Estimates for ideal, clean interfaces

I4/mmm NbPd3(101) on P63/mmc Cr2AlC(0001) by ML-predicted r2SCAN+rVV10 => work of separation W_sep 4.78 J/m2
Ti3AlC2(0001)/monoclinic BiVO4(010) by ML-predicted r2SCAN+rVV10 (remark: this method failed a lab check: work of separation) => work of separation W_sep 3.52 J/m2